A fitted model's guesses for materials that may not exist.

amorphous Nb42Cu30W15Ge13 oxide | ML-r2SCAN with HSE06's shift (remark: a learned potential made the glass; this method failed a lab check) | estimated Tauc gap: 4.00 eV
amorphous Nb64Zr19Te17 oxide | ML-r2SCAN with HSE06's shift (remark: a learned potential made the glass; this method failed a lab check) | estimated Tauc gap: 4.00 eV
a-Si–Ba–P–O (20.7 at.% Si, 11.3 at.% Ba, 4.4 at.% P and 63.6 at.% O) | ML-r2SCAN with HSE06's shift (remark: a learned potential made the glass; this method failed a lab check) | estimated Tauc gap: 6.49 eV
amorphous Si60B14Ca14Ti12 oxide | ML-r2SCAN with HSE06's shift (remark: a learned potential made the glass; this method failed a lab check) | estimated Tauc gap: 4.74 eV
amorphous Al59Nb23Si9Hf9 oxide | ML-r2SCAN with HSE06's shift (remark: a learned potential made the glass; this method failed a lab check) | estimated Tauc gap: 4.49 eV
a-Y–Ca–B–O–N (21.9 at.% Y, 14.7 at.% Ca, 8 at.% B, 47.1 at.% O and 8.3 at.% N) | ML-r2SCAN with HSE06's shift (remark: a learned potential made the glass; this method failed a lab check) | estimated Tauc gap: 3.93 eV
a-SiSe (atomic ratio Si:Se = 51:49) | ML-r2SCAN with HSE06's shift (remark: a learned potential made the glass; this method failed a lab check) | estimated Tauc gap: 1.88 eV
a-La–Hf–O (20.6 at.% La, 16.2 at.% Hf and 63.2 at.% O) | ML-r2SCAN with HSE06's shift (remark: a learned potential made the glass; this method failed a lab check) | estimated Tauc gap: 5.35 eV
a-Pb–Ba–Sr–O (28.5 at.% Pb, 11 at.% Ba, 10.5 at.% Sr and 50 at.% O) | ML-r2SCAN with HSE06's shift (remark: a learned potential made the glass; this method failed a lab check) | estimated Tauc gap: 2.51 eV
a-Ti–Te–Ge–Ta–O (10.1 at.% Ti, 10.1 at.% Te, 8.5 at.% Ge, 3.9 at.% Ta and 67.3 at.% O) | ML-r2SCAN with HSE06's shift (remark: a learned potential made the glass; this method failed a lab check) | estimated Tauc gap: 3.95 eV
a-B–P–Al–O (19.6 at.% B, 9.1 at.% P, 7.6 at.% Al and 63.6 at.% O) | ML-r2SCAN with HSE06's shift (remark: a learned potential made the glass; this method failed a lab check) | estimated Tauc gap: 7.62 eV
amorphous Sb26Ge18Se40Te16 | ML-r2SCAN with HSE06's shift (remark: a learned potential made the glass; this method failed a lab check) | estimated Tauc gap: 0.93 eV
a-Y–Ti–Nb–O (26 at.% Y, 8.2 at.% Ti, 3 at.% Nb and 62.8 at.% O) | ML-r2SCAN with HSE06's shift (remark: a learned potential made the glass; this method failed a lab check) | estimated Tauc gap: 4.51 eV
a-As2Te3Se5 | ML-r2SCAN with HSE06's shift (remark: a learned potential made the glass; this method failed a lab check) | estimated Tauc gap: 0.97 eV
a-GeSbSe (atomic ratio Ge:Sb:Se = 14:28:58) | ML-r2SCAN with HSE06's shift (remark: a learned potential made the glass; this method failed a lab check) | estimated Tauc gap: 1.31 eV
a-B–Si–Zr–O (18.6 at.% B, 11.3 at.% Si, 6.6 at.% Zr and 63.6 at.% O) | ML-r2SCAN with HSE06's shift (remark: a learned potential made the glass; this method failed a lab check) | estimated Tauc gap: 6.01 eV
a-GeSbTe (atomic ratio Ge:Sb:Te = 12:13:75) | ML-r2SCAN with HSE06's shift (remark: a learned potential made the glass; this method failed a lab check) | estimated Tauc gap: 0.54 eV
amorphous Si66Al23Cu11 oxynitride with 17% N | ML-r2SCAN with HSE06's shift (remark: a learned potential made the glass; this method failed a lab check) | estimated Tauc gap: 4.93 eV
a-Si–Nb–Mg–O (17.6 at.% Si, 10.6 at.% Nb, 5 at.% Mg and 66.8 at.% O) | ML-r2SCAN with HSE06's shift (remark: a learned potential made the glass; this method failed a lab check) | estimated Tauc gap: 4.64 eV
a-Hf–Si–Nb–Ta–O (16.3 at.% Hf, 7.7 at.% Si, 6.1 at.% Nb, 1.9 at.% Ta and 68 at.% O) | ML-r2SCAN with HSE06's shift (remark: a learned potential made the glass; this method failed a lab check) | estimated Tauc gap: 4.52 eV
a-Si–Ta–Zn–Zr–O (10.6 at.% Si, 9.6 at.% Ta, 7.5 at.% Zn, 6.5 at.% Zr and 65.8 at.% O) | ML-r2SCAN with HSE06's shift (remark: a learned potential made the glass; this method failed a lab check) | estimated Tauc gap: 5.10 eV
a-Si–B–W–O (14.9 at.% Si, 9.7 at.% B, 7.8 at.% W and 67.6 at.% O) | ML-r2SCAN with HSE06's shift (remark: a learned potential made the glass; this method failed a lab check) | estimated Tauc gap: 4.67 eV
a-ZrTaSe (atomic ratio Zr:Ta:Se = 20:14:66) | ML-r2SCAN with HSE06's shift (remark: a learned potential made the glass; this method failed a lab check) | estimated Tauc gap: 1.91 eV
amorphous Ga16S44Si40 | ML-r2SCAN with HSE06's shift (remark: a learned potential made the glass; this method failed a lab check) | estimated Tauc gap: 1.79 eV
a-Hf–Si–Al–O (26.6 at.% Hf, 4.7 at.% Si, 2.4 at.% Al and 66.3 at.% O) | ML-r2SCAN with HSE06's shift (remark: a learned potential made the glass; this method failed a lab check) | estimated Tauc gap: 5.64 eV
a-Si–La–P–O (28.2 at.% Si, 3.4 at.% La, 2 at.% P and 66.4 at.% O) | ML-r2SCAN with HSE06's shift (remark: a learned potential made the glass; this method failed a lab check) | estimated Tauc gap: 6.76 eV
a-BiSeS (atomic ratio Bi:Se:S = 28:42:30) | ML-r2SCAN with HSE06's shift (remark: a learned potential made the glass; this method failed a lab check) | estimated Tauc gap: 1.44 eV
a-Ta–Ti–La–O (16.6 at.% Ta, 10.6 at.% Ti, 4.1 at.% La and 68.8 at.% O) | ML-r2SCAN with HSE06's shift (remark: a learned potential made the glass; this method failed a lab check) | estimated Tauc gap: 4.35 eV
a-Si–Al–O–N (27 at.% Si, 14.6 at.% Al, 23.4 at.% O and 35 at.% N) | ML-r2SCAN with HSE06's shift (remark: a learned potential made the glass; this method failed a lab check) | estimated Tauc gap: 4.96 eV
a-Zr–Si–Sr–O (18.6 at.% Zr, 12.4 at.% Si, 3.4 at.% Sr and 65.5 at.% O) | ML-r2SCAN with HSE06's shift (remark: a learned potential made the glass; this method failed a lab check) | estimated Tauc gap: 5.47 eV
a-Zr–Hf–Al–O (24.2 at.% Zr, 5.1 at.% Hf, 4.8 at.% Al and 65.9 at.% O) | ML-r2SCAN with HSE06's shift (remark: a learned potential made the glass; this method failed a lab check) | estimated Tauc gap: 5.19 eV
HfInSb metallic glass (atomic ratio Hf:In:Sb = 90:6:4) | ML-r2SCAN with HSE06's shift (remark: a learned potential made the glass; this method failed a lab check) | estimated Tauc gap: 2.57 eV